Approximate values from a learned model for known or invented materials

When the Cu(001)/YF3(010) interface is calculated with ML-r2SCAN+rVV10 with HSE06 band edges, the electron barrier height is 3.67 eV.
When TiAl(101) on SrMoO4(001) (scheelite structure) is calculated with ML-r2SCAN+rVV10 with HSE06 band edges, the electron barrier height is 0.60 eV.
We ran ML-r2SCAN+rVV10 with HSE06 band edges on Pt3Sn(111) on Si2N2O(110) (sinoite structure) and found that its electron barrier height is 4.69 eV.
When the Pt(111)/PbF2(110) interface is calculated with ML-r2SCAN+rVV10 with HSE06 band edges, the electron barrier height is 3.34 eV.
When the Rh(111)/polar orthorhombic hafnia-structured ZrO2(100) interface is calculated with ML-r2SCAN+rVV10 with HSE06 band edges, the electron barrier height is 1.97 eV.
When the Au(001)/La2O3(0001) interface is calculated with ML-r2SCAN+rVV10 with HSE06 band edges, the electron barrier height is 3.03 eV.
We ran ML-r2SCAN+rVV10 with HSE06 band edges on the Cu3Au(111)/YF3(001) interface and found that its electron barrier height is 4.62 eV.
When the CuAu(101)/Sr-terminated SrHfO3(101) interface is calculated with ML-r2SCAN+rVV10 with HSE06 band edges, the electron barrier height is 2.98 eV.
We ran ML-r2SCAN+rVV10 with HSE06 band edges on La(001) on Ta2O5(100) (B-type pentoxide structure) and found that its electron barrier height is 0.53 eV.
When the Ga(010)/LiNbO3(11−20) interface is calculated with ML-r2SCAN+rVV10 with HSE06 band edges, the electron barrier height is 0.65 eV.
We ran ML-r2SCAN+rVV10 with HSE06 band edges on the Pd(111)/HfSiO4(101) interface and found that its electron barrier height is 4.53 eV.
When the V(110)/corundum-structured In2O3(01−12) interface is calculated with ML-r2SCAN+rVV10 with HSE06 band edges, the electron barrier height is -0.67 eV.